amorphous Fe87Hf13 oxide by ML-r²SCAN+rVV10 (remark: a learned potential made the glass) => density (d) 6.05 g/cm3
nickel-gallium-phosphorus metallic glass (75 at.% Ni, 5 at.% Ga and 20 at.% P) by ML-r2SCAN meta-GGA (remark: a learned potential made the glass) => density (d) 8.12 g/cm3
a-Al16.5Na14.8Zr7.8Si4.3O56.5 by ML-r²SCAN+rVV10 (remark: a learned potential made the glass) => density (d) 3.17 g/cm3
a-Hf15Ge7.5Zr7.2Y4.4O65.9 by ML-r²SCAN+rVV10 (remark: a learned potential made the glass) => density (d) 6.99 g/cm3
a-Si13.9Al9Mg8.3Ti6.4O62.4 by ML-r²SCAN+rVV10 (remark: a learned potential made the glass) => density (d) 2.90 g/cm3
a-Ge13.6Ti12.6P6.1O67.7 by ML-r²SCAN+rVV10 (remark: a learned potential made the glass) => density (d) 3.45 g/cm3
a-Al19.3Si17.8O59.8N3.1 by ML-r²SCAN+rVV10 (remark: a learned potential made the glass) => density (d) 2.70 g/cm3
amorphous Fe62Hf16B12Si10 by ML-r2SCAN meta-GGA (remark: a learned potential made the glass) => density (d) 8.91 g/cm3